# Neural-network predictions (not calculations)

[ML-RPBE] Fe₇Zn₃Al₂Mn₆C₅ (P4/mmm), (101) face: RPBE-calculated chlorine adsorption energy ΔE_Cl* = -1.33 eV
[an ML model of the study of adsorption in HSE06 (starting from r2SCAN's structures)] Mn₂CrAs₃O₉ (C2/c), (111̄) face: energy of sulfur adsorption with the Heyd–Scuseria–Ernzerhof (HSE06) functional = 0.51 eV
[ML-RPBE] Zn₄Mg₂Ba₃ (C2/m), (101̄) face: CO adsorption energy using the revised PBE functional of Hammer, Hansen and Nørskov = -0.75 eV
[ML-BEEF-vdW, on RPBE's structures] ZnPtRh₂ (Cm), (010) face: energy of adsorption Ead of hydrogen at the BEEF-vdW level = -0.48 eV
[ML-r2SCAN] Tl4In2Cr3HfTi2Se16 (C2), (100) surface: E_ads(H) from r2SCAN = 0.03 eV
[an ML model of the study of adsorption in HSE06+D4 (starting from r2SCAN's structures)] Pb₃La₆N₂ (I4/mmm), (105) face: adsorption energy of hydrogen from HSE06 with the D4 dispersion correction = -0.94 eV
[an ML model of the study of adsorption in HSE06+D4 (starting from r2SCAN's structures)] Au₂AgPtCa₄ (R3̄m), (0001) face: adsorption energy of fluorine from HSE06 with the D4 dispersion correction = -2.56 eV
[ML-r2SCAN] NiMo₂N (R3̄m), (0001) face: E_ads(N) from r2SCAN = -0.97 eV
[ML-RPBE] La2ZrCo9 (R-3m), (0001) surface: RPBE-calculated nitrogen adsorption energy ΔE_N* = -1.08 eV
[ML-r2SCAN] ZnIn2PtN4 (Pc), (010) surface: E_ads(F) from r2SCAN = -0.09 eV
[ML-RPBE] ScIr3B2 (P-62m), (11-20) surface: RPBE-calculated hydrogen adsorption energy ΔE_H* = -0.76 eV
[an ML model of the study of adsorption in HSE06 (starting from r2SCAN's structures)] InCdZr₂ (P4/mmm), (100) face: CH₃ adsorption energy (HSE06) = 0.06 eV